According to ML-r2SCAN+rVV10, non-crystalline Nb–Zr–La–O–N (17.9 at.% Nb, 8.6 at.% Zr, 5.4 at.% La, 64 at.% O and 4.1 at.% N) (remark: a learned potential made the glass) has a formation energy relative to the pure elements of -3.14 eV/atom.

At the ML-r2SCAN+rVV10 level, non-crystalline Sc–W–La–O (15.7 at.% Sc, 13.4 at.% W, 2.9 at.% La and 68.1 at.% O) (remark: a learned potential made the glass) shows a formation energy relative to the pure elements of -3.03 eV/atom.

At the ML-r2SCAN+rVV10 level, non-crystalline La–Ga–O–N (30 at.% La, 15.5 at.% Ga, 27.3 at.% O and 27.3 at.% N) (remark: a learned potential made the glass) shows a formation energy relative to the pure elements of -2.16 eV/atom.

At the ML-r2SCAN+rVV10 level, amorphous P23As24Ge13Se40 (remark: a learned potential made the glass) shows a formation energy relative to the pure elements of -0.01 eV/atom.

According to ML-r2SCAN, amorphous Fe70P16Co14 (remark: a learned potential made the glass) has a formation energy relative to the pure elements of -0.08 eV/atom.

At the ML-r2SCAN+rVV10 level, non-crystalline Sc–Hf–La–O (16.7 at.% Sc, 14.1 at.% Hf, 6.3 at.% La and 62.8 at.% O) (remark: a learned potential made the glass) shows a formation energy relative to the pure elements of -3.77 eV/atom.

According to ML-r2SCAN+rVV10, non-crystalline Al–W–O (21.9 at.% Al, 11.3 at.% W and 66.8 at.% O) (remark: a learned potential made the glass) has a formation energy relative to the pure elements of -2.76 eV/atom.

At the ML-r2SCAN+rVV10 level, amorphous Co46Ca37P17 oxide (remark: a learned potential made the glass) shows a formation energy relative to the pure elements of -2.56 eV/atom.

At the ML-r2SCAN level, amorphous Mo50Co38B12 (remark: a learned potential made the glass) shows a formation energy relative to the pure elements of 0.17 eV/atom.

According to ML-r2SCAN+rVV10, non-crystalline TiSbTe (atomic ratio Ti:Sb:Te = 15:27:58) (remark: a learned potential made the glass) has a formation energy relative to the pure elements of -0.18 eV/atom.

At the ML-r2SCAN+rVV10 level, non-crystalline Nb–Ti–Hf–Ge–O (11.6 at.% Nb, 9.7 at.% Ti, 7.2 at.% Hf, 2.8 at.% Ge and 68.6 at.% O) (remark: a learned potential made the glass) shows a formation energy relative to the pure elements of -3.08 eV/atom.

According to ML-r2SCAN+rVV10, non-crystalline Zr–Ca–O (24.5 at.% Zr, 13.2 at.% Ca and 62.3 at.% O) (remark: a learned potential made the glass) has a formation energy relative to the pure elements of -3.56 eV/atom.

According to ML-r2SCAN, a-Y6La3Ni (remark: a learned potential made the glass) has a formation energy relative to the pure elements of 0.02 eV/atom.

According to ML-r2SCAN+rVV10, amorphous Cr74Nb19Al7 oxide (remark: a learned potential made the glass) has a formation energy relative to the pure elements of -2.30 eV/atom.

According to ML-r2SCAN+rVV10, non-crystalline Al–Te–O (33.5 at.% Al, 5.4 at.% Te and 61.1 at.% O) (remark: a learned potential made the glass) has a formation energy relative to the pure elements of -2.89 eV/atom.

According to ML-r2SCAN, amorphous W39Zn61 (remark: a learned potential made the glass) has a formation energy relative to the pure elements of 0.32 eV/atom.

According to ML-r2SCAN+rVV10, non-crystalline In–Si–Ge–W–O (28 at.% In, 5.2 at.% Si, 2.2 at.% Ge, 1.9 at.% W and 62.6 at.% O) (remark: a learned potential made the glass) has a formation energy relative to the pure elements of -1.99 eV/atom.

At the ML-r2SCAN level, non-crystalline ScNiBP (atomic ratio Sc:Ni:B:P = 31:4:11:54) (remark: a learned potential made the glass) shows a formation energy relative to the pure elements of -0.81 eV/atom.

According to ML-r2SCAN+rVV10, non-crystalline La–Nb–O (36.7 at.% La, 2.3 at.% Nb and 60.9 at.% O) (remark: a learned potential made the glass) has a formation energy relative to the pure elements of -3.63 eV/atom.

At the ML-r2SCAN+rVV10 level, amorphous B35C28H17Si20 at 2.269 g/cm³ (remark: a learned potential made the glass) shows a formation energy relative to the pure elements of 0.17 eV/atom.

At the ML-r2SCAN+rVV10 level, non-crystalline GaSe (atomic ratio Ga:Se = 27:73) (remark: a learned potential made the glass) shows a formation energy relative to the pure elements of -0.35 eV/atom.

According to ML-r2SCAN+rVV10, non-crystalline Hf–Zn–O (25.1 at.% Hf, 12.4 at.% Zn and 62.5 at.% O) (remark: a learned potential made the glass) has a formation energy relative to the pure elements of -3.18 eV/atom.

At the ML-r2SCAN+rVV10 level, non-crystalline Al–Si–Sn–O (17.4 at.% Al, 12.7 at.% Si, 6.2 at.% Sn and 63.8 at.% O) (remark: a learned potential made the glass) shows a formation energy relative to the pure elements of -2.79 eV/atom.

At the ML-r2SCAN+rVV10 level, amorphous Ti90Ta10 at 2.411 g/cm³ (remark: a learned potential made the glass) shows a formation energy relative to the pure elements of 0.25 eV/atom.

At the ML-r2SCAN+rVV10 level, non-crystalline InGeSe (atomic ratio In:Ge:Se = 32:14:54) (remark: a learned potential made the glass) shows a formation energy relative to the pure elements of -0.44 eV/atom.

According to ML-r2SCAN+rVV10, amorphous La61Zr18Y12Si9 oxide (remark: a learned potential made the glass) has a formation energy relative to the pure elements of -3.69 eV/atom.

According to ML-r2SCAN+rVV10, non-crystalline ZrAsSe (atomic ratio Zr:As:Se = 19:53:28) (remark: a learned potential made the glass) has a formation energy relative to the pure elements of -0.49 eV/atom.

According to ML-r2SCAN+rVV10, non-crystalline Al–La–Hf–Si–O (14.3 at.% Al, 11.7 at.% La, 6 at.% Hf, 5.6 at.% Si and 62.3 at.% O) (remark: a learned potential made the glass) has a formation energy relative to the pure elements of -3.48 eV/atom.

According to ML-r2SCAN+rVV10, non-crystalline W–P–O (14.6 at.% W, 11.9 at.% P and 73.5 at.% O) (remark: a learned potential made the glass) has a formation energy relative to the pure elements of -2.22 eV/atom.

At the ML-r2SCAN+rVV10 level, amorphous B45N55 at 2.151 g/cm³ (remark: a learned potential made the glass) shows a formation energy relative to the pure elements of -0.98 eV/atom.

At the ML-r2SCAN+rVV10 level, non-crystalline Ga–Ge–O (25.1 at.% Ga, 12.4 at.% Ge and 62.5 at.% O) (remark: a learned potential made the glass) shows a formation energy relative to the pure elements of -1.89 eV/atom.

At the ML-r2SCAN+rVV10 level, amorphous Hf64Y36 oxynitride with 30% N (remark: a learned potential made the glass) shows a formation energy relative to the pure elements of -3.15 eV/atom.